Estimates, from a fitted model

In BiYbP₂O₈, ML-estimated band gap is 3.4 electron volts.

In Na₂SiHgSe₄, ML-estimated band gap is 2.2 electron volts.

In SnCdAg₂S₄, ML-estimated band gap is 1.8 electron volts.

In FeAsP, ML-estimated band gap is 0.18 electron volts.